ZrF4 (space group I4/mmm)
functional: ML-r2SCAN+rVV10
Θ$_{D}$ from the first moment of the phonon DOS: 567 K

ordered Rb$_{1.5}$Li$_{0.5}$O (space group Ibam)
functional: ML-r2SCAN
Θ$_{D}$ from the first moment of the phonon DOS: 372 K

Ca$_{5}$In$_{2}$Pt$_{4}$ (space group Cmce)
functional: ML-r2SCAN
Θ$_{D}$ from the first moment of the phonon DOS: 228 K

C$_{34}$H$_{20}$ (space group C2)
functional: ML-r2SCAN
Θ$_{D}$ from the first moment of the phonon DOS: 2153 K

Co2Ru9Se27 (space group R-3)
functional: ML-r2SCAN
Θ$_{D}$ from the first moment of the phonon DOS: 342 K

Ag$_{2}$CdGeSe$_{2}$S$_{2}$ (space group C2)
functional: ML-r2SCAN
Θ$_{D}$ from the first moment of the phonon DOS: 293 K

Ti$_{2}$Ca$_{2}$SnSb (space group I-42d)
functional: ML-r2SCAN
Θ$_{D}$ from the first moment of the phonon DOS: 293 K

Ba$_{2}$V$_{2}$O$_{7}$ (space group C2/m)
functional: ML-r2SCAN
Θ$_{D}$ from the first moment of the phonon DOS: 666 K

Ba$_{2}$LaSbO$_{6}$ (space group R-3)
functional: ML-r2SCAN
Θ$_{D}$ from the first moment of the phonon DOS: 530 K

Ga$_{2}$SiS (space group I-42d)
functional: ML-r2SCAN
Θ$_{D}$ from the first moment of the phonon DOS: 428 K

Sr$_{5}$Al$_{4}$B$_{6}$Ru$_{10}$ (space group Pmmn)
functional: ML-r2SCAN
Θ$_{D}$ from the first moment of the phonon DOS: 490 K

Ba3CaLa4I4O8 (space group P21/c)
functional: ML-r2SCAN
Θ$_{D}$ from the first moment of the phonon DOS: 373 K

RaSrCa$_{2}$Sb$_{2}$O (space group I4mm)
functional: ML-r2SCAN+rVV10
Θ$_{D}$ from the first moment of the phonon DOS: 279 K

InCu$_{8}$P$_{4}$ (space group P3$_{1}$12)
functional: ML-r2SCAN
Θ$_{D}$ from the first moment of the phonon DOS: 335 K

Ta4NiP (space group P4/mcc)
functional: ML-r2SCAN
Θ$_{D}$ from the first moment of the phonon DOS: 350 K

AlMoO$_{4}$ (space group Cmmm)
functional: ML-r2SCAN+U
Θ$_{D}$ from the first moment of the phonon DOS: 828 K

Pb$_{3}$Se$_{2}$SO$_{3}$ (space group Cm)
functional: ML-r2SCAN
Θ$_{D}$ from the first moment of the phonon DOS: 387 K

BaSrMg$_{2}$Sb$_{2}$O (space group I4mm)
functional: ML-r2SCAN+rVV10
Θ$_{D}$ from the first moment of the phonon DOS: 320 K

La$_{3}$BeAlO$_{7}$ (space group P6$_{3}$)
functional: ML-r2SCAN+U
Θ$_{D}$ from the first moment of the phonon DOS: 683 K

Fr$_{3}$(GeO$_{3}$)F (space group R-3c)
functional: ML-r2SCAN
Θ$_{D}$ from the first moment of the phonon DOS: 416 K

Ti2C (space group P42/mnm)
functional: ML-r2SCAN
Θ$_{D}$ from the first moment of the phonon DOS: 702 K

Ba3MgPd2O9 (space group C2)
functional: ML-r2SCAN+U
Θ$_{D}$ from the first moment of the phonon DOS: 571 K

Ag$_{2}$CuAsS$_{4}$ (space group I-42m)
functional: ML-r2SCAN
Θ$_{D}$ from the first moment of the phonon DOS: 336 K

Sr2Si3O8 (space group P21/c)
functional: ML-r2SCAN
Θ$_{D}$ from the first moment of the phonon DOS: 891 K